Properties predicted by machine learning (not first-principles results)

With ML-DFT (r2SCAN), we obtain for CaAgZnGa₂ (I4̄m2) an elastic constant (C44) of 25.3 GPa.

Calculations on double perovskite Sr₂YIrO₆ (P2₁/c) with ML-DFT (r2SCAN) yield an elastic constant (C44) of 61.2 GPa.

With ML-r2SCAN+U, we obtain for Ca₂Fe₂Hf₅O₁₄(OH) (P1̄) an elastic constant (C44) of 61.5 GPa.

Calculations on Mg₄Sc₈FeSn₅Pd (P4̄m2) with ML-DFT (r2SCAN) yield an elastic constant (C44) of 46.6 GPa.

With ML-DFT (r2SCAN), we obtain for CaPt₂Rh₃ (P4/mmm) an elastic constant (C44) of 87.0 GPa.

Calculations on Hf₂Co₂In (Cmmm) with ML-DFT (r2SCAN) yield an elastic constant (C44) of 72.3 GPa.

Calculations on Ti₂Pr₂Ge₃ (P31m) with ML-DFT (r2SCAN) yield an elastic constant (C44) of 58.1 GPa.

Calculations on YSnCu (C2) with ML-r2SCAN+rVV10 yield an elastic constant (C44) of 56.8 GPa.

Calculations on CrHf3Se6 (R-3) with ML-DFT (r2SCAN) yield an elastic constant (C44) of 34.7 GPa.

With ML-DFT (r2SCAN), we obtain for Sc₃Ga₇B₄Pt₁₂ (R3) an elastic constant (C44) of 62.4 GPa.

With ML-DFT (r2SCAN), we obtain for Zn4TeO7 (F-43m) an elastic constant (C44) of 51.4 GPa.

With ML-DFT (r2SCAN), we obtain for La₂Cu₃ZnGa₄ (P4̄m2) an elastic constant (C44) of 56.8 GPa.